Surrogate-model predictions

[ML-estimated r2SCAN+rVV10] tetragonal PbTiO3(210) covered by B20 PdGa(110) (remark: this method failed a lab check: work of separation): work of separation = 1.24 J/m²
[ML-estimated r2SCAN+rVV10] orthorhombic Ca2Ge(001) covered by tetragonal NbP(103) (remark: this method failed a lab check: work of separation): work of separation = 1.88 J/m²
[ML-estimated r2SCAN+rVV10] Pnma CaZrO3(010) on Pm-3m KMgF3(100): work of separation = 1.97 J/m²
[ML-estimated r2SCAN+rVV10] trigonal CaZn2As2(0001) covered by cubic RuAl(111) (remark: this method failed a lab check: work of separation): work of separation = 3.47 J/m²
[ML-estimated r2SCAN+rVV10] rhombohedral AlF3(01-12) covered by tetragonal Nb4N5(001) (remark: this method failed a lab check: work of separation): work of separation = 0.93 J/m²
[ML-estimated r2SCAN+rVV10] η′-Cu6Sn5(001) covered by L12 HfIr3(100): work of separation = 3.85 J/m²
[ML-estimated r2SCAN+rVV10] tetragonal MoO2(100) covered by tetragonal Nb3Si2(100): work of separation = 2.46 J/m²
[ML-estimated r2SCAN+rVV10] P63/m Nb3Te4(10-10) on R-3m Sb(01-15): work of separation = 0.73 J/m²
[ML-estimated r2SCAN+rVV10] tetragonal MgF2(110) covered by α-W(100) (remark: this method failed a lab check: work of separation): work of separation = 1.14 J/m²
[ML-estimated r2SCAN+rVV10] SiO2(001) [P41212] covered by cubic LaTe(100) (remark: this method failed a lab check: work of separation): work of separation = 1.96 J/m²
[ML-estimated r2SCAN+rVV10] rock-salt LiF(100) covered by trigonal Pr2O3(0001): work of separation = 0.63 J/m²
[ML-estimated r2SCAN+rVV10] half-Heusler ThNiSn(110) covered by hexagonal Nb3Te4(10-10) (remark: this method failed a lab check: work of separation): work of separation = 1.4 J/m²
[ML-estimated r2SCAN+rVV10] rhombohedral Al2O3(11-23) covered by CsCl-type TmTl(100) (remark: this method failed a lab check: work of separation): work of separation = 2.61 J/m²
[ML-estimated r2SCAN+rVV10] Fm-3m ScSb(100) on F-43m ScNiSb(100) (remark: this method failed a lab check: work of separation): work of separation = 2.37 J/m²
[ML-estimated r2SCAN+rVV10] tetragonal AcOCl(001) covered by tetragonal AgAlSe2(101): work of separation = 0.36 J/m²
[ML-estimated r2SCAN+rVV10] cubic Ge(110) covered by tetragonal Cr5B3(101) (remark: this method failed a lab check: work of separation): work of separation = 3.4 J/m²
[ML-estimated r2SCAN+rVV10] hexagonal LaCu2(0001) covered by tetragonal TaO2(110): work of separation = 2 J/m²
[ML-estimated r2SCAN+rVV10] Cmcm Nb2B3(010) on F-43m InAs(110) (remark: this method failed a lab check: work of separation): work of separation = 2.58 J/m²
[ML-estimated r2SCAN+rVV10] tetragonal VNi3(001) covered by cubic Laves phase ScNi2(100): work of separation = 4.81 J/m²
[ML-estimated r2SCAN+rVV10] orthorhombic NiFe2O4(100) [spinel (110)] covered by tetragonal AlGaAs2(112) [zincblende (110)]: work of separation = 1.71 J/m²
[ML-estimated r2SCAN+rVV10] cubic LuNiSb(110) covered by hexagonal BeO(10-10): work of separation = 0.93 J/m²
[ML-estimated r2SCAN+rVV10] hexagonal Ti2AlC(0001) covered by orthorhombic Fe3C(110): work of separation = 4.36 J/m²
[ML-estimated r2SCAN+rVV10] trigonal HfS2(0001) covered by CsCl-type PrCd(111) (remark: this method failed a lab check: work of separation): work of separation = 1.4 J/m²
[ML-estimated r2SCAN+rVV10] Pnma ZrGe(001) on Fm-3m Pt(111): work of separation = 3.8 J/m²